Compound, Theory, Remark, Result
Ge0.9375Sn0.0625/Si0.5Ge0.5 on Si0.75Ge0.25(001), ML-HSE06+SOC, this method failed a lab check, electron barrier from Ge0.9375Sn0.0625 into Si0.5Ge0.5 -0.15 eV
"junction between In0.5Al0.0625Ga0.4375P and In0.25Al0.3125Ga0.4375As0.0625P0.9375, coherently strained to (110)-oriented GaAs", ML-HSE06+SOC, this method failed a lab check, electron barrier from In0.5Al0.0625Ga0.4375P into In0.25Al0.3125Ga0.4375As0.0625P0.9375 0.03 eV
"junction between ZnS0.125Se0.875 and Hg0.0625Mg0.9375S, coherently strained to (001)-oriented GaP", ML-HSE06+SOC, this method failed a lab check, electron barrier from ZnS0.125Se0.875 into Hg0.0625Mg0.9375S -0.02 eV
"junction between In0.4375Ga0.5625As0.75P0.25 and In0.5625Ga0.4375Sb, coherently strained to (110)-oriented AlSb", ML-HSE06+SOC, this method failed a lab check, electron barrier from In0.4375Ga0.5625As0.75P0.25 into In0.5625Ga0.4375Sb 0.87 eV
Zn0.75Mg0.25Se/In0.5625Al0.0625Ga0.375P on GaAs(001), ML-HSE06+SOC, this method failed a lab check, electron barrier from Zn0.75Mg0.25Se into In0.5625Al0.0625Ga0.375P -0.03 eV
InP0.5625Sb0.4375/AlAs0.25Sb0.75 on GaSb(001), ML-HSE06+SOC, this method failed a lab check, electron barrier from InP0.5625Sb0.4375 into AlAs0.25Sb0.75 0.75 eV
"junction between InAs0.5625P0.4375 and InAs0.3125P0.6875, coherently strained to (001)-oriented InP", ML-HSE06+SOC, this method failed a lab check, electron barrier from InAs0.5625P0.4375 into InAs0.3125P0.6875 0.11 eV
In0.25Ga0.75Sb/In0.25Al0.75As0.1875Sb0.8125 on InAs(001), ML-HSE06+SOC, this method failed a lab check, electron barrier from In0.25Ga0.75Sb into In0.25Al0.75As0.1875Sb0.8125 0.53 eV
In0.1875Ga0.8125As0.5625P0.4375/InP on InP(001), ML-HSE06+SOC, this method failed a lab check, electron barrier from In0.1875Ga0.8125As0.5625P0.4375 into InP 0.00 eV
"junction between In0.8125Ga0.1875P and Al0.625Ga0.375As0.4375Sb0.5625, coherently strained to (001)-oriented In0.8125Al0.1875As", ML-HSE06+SOC, this method failed a lab check, electron barrier from In0.8125Ga0.1875P into Al0.625Ga0.375As0.4375Sb0.5625 0.72 eV
"junction between In0.1875Ga0.8125As0.25Sb0.75 and In0.875Ga0.125As, coherently strained to (001)-oriented InP", ML-HSE06+SOC, this method failed a lab check, electron barrier from In0.1875Ga0.8125As0.25Sb0.75 into In0.875Ga0.125As -0.70 eV
"junction between InAs0.0625P0.9375 and Al0.25Ga0.75As, coherently strained to (001)-oriented In0.3125Ga0.6875As", ML-HSE06+SOC, this method failed a lab check, electron barrier from InAs0.0625P0.9375 into Al0.25Ga0.75As 0.23 eV
"junction between In0.3125Al0.25Ga0.4375As0.25P0.75 and Hg0.0625Mg0.9375S, coherently strained to (001)-oriented GaAs", ML-HSE06+SOC, this method failed a lab check, electron barrier from In0.3125Al0.25Ga0.4375As0.25P0.75 into Hg0.0625Mg0.9375S -0.15 eV
MgS/Hg0.25Zn0.375Mg0.375S on GaAs(110), ML-HSE06+SOC, this method failed a lab check, electron barrier from MgS into Hg0.25Zn0.375Mg0.375S -1.11 eV
"junction between In0.5625Al0.125Ga0.3125Sb and In0.125Al0.875As0.125Sb0.875, coherently strained to (001)-oriented Al0.3125Ga0.6875Sb", ML-HSE06+SOC, this method failed a lab check, electron barrier from In0.5625Al0.125Ga0.3125Sb into In0.125Al0.875As0.125Sb0.875 0.50 eV
"junction between In0.1875Al0.0625Ga0.75As and In0.875Al0.125As0.1875P0.8125, coherently strained to (001)-oriented InP", ML-HSE06+SOC, this method failed a lab check, electron barrier from In0.1875Al0.0625Ga0.75As into In0.875Al0.125As0.1875P0.8125 0.23 eV
"junction between InP and Al0.1875Ga0.8125As0.125P0.875, coherently strained to (001)-oriented In0.25Ga0.75As", ML-HSE06+SOC, this method failed a lab check, electron barrier from InP into Al0.1875Ga0.8125As0.125P0.875 0.15 eV
"junction between AlAs0.625Sb0.375 and Al0.0625Ga0.9375P0.875Sb0.125, coherently strained to (001)-oriented GaAs", ML-HSE06+SOC, this method failed a lab check, electron barrier from AlAs0.625Sb0.375 into Al0.0625Ga0.9375P0.875Sb0.125 0.09 eV
"junction between Zn0.1875Mg0.8125Se0.6875Te0.3125 and Al0.375Ga0.625As0.5Sb0.5, coherently strained to (001)-oriented AlP", ML-HSE06+SOC, this method failed a lab check, electron barrier from Zn0.1875Mg0.8125Se0.6875Te0.3125 into Al0.375Ga0.625As0.5Sb0.5 0.17 eV
"junction between Si0.21875Ge0.78125 and ZnS0.625Se0.375, coherently strained to (110)-oriented Ge", ML-HSE06+SOC, this method failed a lab check, electron barrier from Si0.21875Ge0.78125 into ZnS0.625Se0.375 -0.03 eV
ZnS0.375Te0.625/In0.125Al0.875As0.5Sb0.5 on GaSb(001), ML-HSE06+SOC, this method failed a lab check, electron barrier from ZnS0.375Te0.625 into In0.125Al0.875As0.5Sb0.5 0.23 eV
AlAs0.1875P0.5Sb0.3125/Hg0.3125Cd0.6875S on ZnSe(001), ML-HSE06+SOC, this method failed a lab check, electron barrier from AlAs0.1875P0.5Sb0.3125 into Hg0.3125Cd0.6875S -1.00 eV
"junction between GaAs and GaAs0.8125Sb0.1875, coherently strained to (001)-oriented InP", ML-HSE06+SOC, this method failed a lab check, electron barrier from GaAs into GaAs0.8125Sb0.1875 0.00 eV
"junction between In0.5Ga0.5As0.4375Sb0.5625 and In0.8125Ga0.1875As, coherently strained to (110)-oriented InP", ML-HSE06+SOC, this method failed a lab check, electron barrier from In0.5Ga0.5As0.4375Sb0.5625 into In0.8125Ga0.1875As -0.47 eV
"junction between AlAs0.25P0.75 and In0.125Al0.5625Ga0.3125P, coherently strained to (110)-oriented AlSb", ML-HSE06+SOC, this method failed a lab check, electron barrier from AlAs0.25P0.75 into In0.125Al0.5625Ga0.3125P -0.01 eV
Al0.6875Ga0.3125P/GaSb on GaAs(001), ML-HSE06+SOC, this method failed a lab check, electron barrier from Al0.6875Ga0.3125P into GaSb 0.33 eV
"junction between Al0.25Ga0.75As0.75P0.25 and Zn0.6875Mg0.3125Se, coherently strained to (110)-oriented GaAs", ML-HSE06+SOC, this method failed a lab check, electron barrier from Al0.25Ga0.75As0.75P0.25 into Zn0.6875Mg0.3125Se -0.18 eV
In0.75Ga0.25As/In0.375Al0.4375Ga0.1875P on GaAs(001), ML-HSE06+SOC, this method failed a lab check, electron barrier from In0.75Ga0.25As into In0.375Al0.4375Ga0.1875P 0.68 eV
"junction between GaAs0.125P0.875 and InAs, coherently strained to (001)-oriented GaAs", ML-HSE06+SOC, this method failed a lab check, electron barrier from GaAs0.125P0.875 into InAs -0.70 eV
"junction between In0.1875Al0.8125As0.5625Sb0.4375 and AlAs0.375Sb0.625, coherently strained to (001)-oriented In0.0625Ga0.9375As", ML-HSE06+SOC, this method failed a lab check, electron barrier from In0.1875Al0.8125As0.5625Sb0.4375 into AlAs0.375Sb0.625 -0.07 eV
In0.25Ga0.75As0.375P0.625/Al0.8125Ga0.1875As on In0.125Ga0.875As(001), ML-HSE06+SOC, this method failed a lab check, electron barrier from In0.25Ga0.75As0.375P0.625 into Al0.8125Ga0.1875As 0.16 eV
"junction between Ge and In0.125Al0.25Ga0.625As, coherently strained to (001)-oriented Ge", ML-HSE06+SOC, this method failed a lab check, electron barrier from Ge into In0.125Al0.25Ga0.625As 0.07 eV